Q: What does ML-r2SCAN give for SrReTe$_{2}$O$_{4}$F$_{8}$ (Imm2)?
A: The incompressibility is 29.9 GPa.

Q: What does ML-r²SCAN+rVV10 give for amorphous B$_{14}$C$_{67}$O$_{10}$Si$_{9}$ (ρ = 2.161 g/cm³) (remark: a learned potential made the glass)?
A: The Young's modulus is 187 GPa.

Task: estimate the ML-r²SCAN+rVV10 with HSE06 band edges result for PdS$_{2}$ monolayer supported on As(0001) (remark: this method failed a lab check).
Answer: n-SBH 0.55 eV

Task: estimate the ML-r²SCAN+rVV10 with HSE06 band edges result for monolayer WSi2N4 on TaS2 (remark: this method failed a lab check).
Answer: n-SBH 2.40 eV

Task: estimate the ML-HSE06+SOC result for the In$_{0.5}$Ga$_{0.5}$As$_{0.3125}$P$_{0.6875}$/AlGaSb (12.5% Al) heterojunction, (001) orientation, at the in-plane lattice constant of In$_{0.0625}$Al$_{0.9375}$P (remark: this method failed a lab check).
Answer: conduction band lineup (Al$_{0.125}$Ga$_{0.875}$Sb measured from In$_{0.5}$Ga$_{0.5}$As$_{0.3125}$P$_{0.6875}$) -0.15 eV

Task: estimate the ML-r²SCAN+rVV10 with HSE06 band edges result for Fm-3m Ag(111) on P-3c1 Mg4Nb2O9(0001) (remark: this method failed a lab check).
Answer: n-SBH 2.28 eV

Q: What does ML-r²SCAN with HSE06 band edges give for IrGa/β-Ga$_{2}$O$_{3}$(100) (remark: this method failed a lab check)?
A: The n-SBH is 0.51 eV.

Task: estimate the ML-r²SCAN+rVV10 with HSE06 band edges result for PtSe$_{2}$ monolayer supported on Pd(100) (remark: this method failed a lab check).
Answer: n-SBH 1.12 eV

Task: estimate the ML-r²SCAN+rVV10 result for amorphous C$_{0.4}$Si$_{0.24}$H$_{0.2}$N$_{0.16}$ (ρ = 2.119 g/cm³) (remark: a learned potential made the glass).
Answer: Young's modulus 132 GPa

Q: What does ML-r2SCAN give for V2ThRu (Fm-3m)?
A: The predicted E$_{g}$ is 0.00 eV.

Task: estimate the ML-r²SCAN+rVV10 with HSE06 band edges result for a Pb(001) coating on WO$_{3}$($\bar{1}$01).
Answer: n-SBH 0.08 eV

Q: What does ML-HSE06 give for the (1 1 0) surface plane of potassium cyanate (P2$_{1}$/m) (from the bulk band edges)?
A: The IP is 6.23 eV.

Q: What does ML-r2SCAN give for amorphous Al$_{2}$O$_{3}$-MgO-SiO$_{2}$ (37 mol% Al$_{2}$O$_{3}$ and 21.9 mol% SiO$_{2}$, balance MgO) (remark: a learned potential made the glass)?
A: The formation energy E$_{f}$ is -3.03 eV/atom.

Q: What does ML-r²SCAN+rVV10 give for amorphous HfO$_{2}$-TiO$_{2}$-Al$_{2}$O$_{3}$ (29.2 mol% TiO$_{2}$ and 12.4 mol% Al$_{2}$O$_{3}$, balance HfO$_{2}$) (remark: a learned potential made the glass)?
A: The ΔE$_{f}$ is -3.52 eV/atom.

Task: estimate the ML-r²SCAN+rVV10 result for bilayer SbAsO$_{4}$ (remark: this method failed a lab check).
Answer: energy per unit area required to separate the layers 0.436 J m-2

Task: estimate the ML-r2SCAN result for the Ag_Cu + Cu_Ag antisite pair in Hf$_{5}$Cu$_{4}$Ag (P4/mmm) (charge: 0).
Answer: defect formation energy E$_{form}$ of a closely spaced antisite pair -0.01 eV

Q: What does ML-r²SCAN+rVV10 give for CaLaAgSeS2 (R3m) (remark: without LO-TO splitting)?
A: The highest phonon wavenumber at q = 0 (without LO–TO splitting) is 270 cm⁻¹.

Task: estimate the ML-r²SCAN+rVV10 with HSE06 band edges result for a hexagonal AlN(10$\bar{1}$0)/monoclinic NdPO$_{4}$(011) junction (remark: 4f levels left out).
Answer: valence band lineup (AlN measured from NdPO$_{4}$) 1.91 eV

Q: What does ML-r²SCAN+rVV10 give for BeZrO$_{3}$ (P2$_{1}$/m)?
A: The electron effective mass is 1.40 m0.

Q: What does ML-r²SCAN+rVV10 give for Na$_{12}$Ag$_{3}$InF$_{16}$ (Im$\bar{3}$m)?
A: The E$_{f}$ is -2.56 eV/atom.

Q: What does ML-r2SCAN give for KLi3Pa4O12 (Im-3)?
A: The clamped-ion dielectric permittivity ε(∞) is 4.21.

Task: estimate the ML-r²SCAN+rVV10 result for amorphous Ge14Se79Te7 (remark: a learned potential made the glass).
Answer: ΔE$_{f}$ -0.03 eV/atom

Task: estimate the ML-r2SCAN result for amorphous B$_{0.41}$H$_{0.27}$C$_{0.21}$N$_{0.11}$ (ρ = 1.783 g/cm³) (remark: a learned potential made the glass).
Answer: static dielectric constant ε$_{0}$ 6.72

Task: estimate the ML-r2SCAN result for TiNbNi14 (P4/mmm).
Answer: Drude plasma energy ħΩ_p 2.81 eV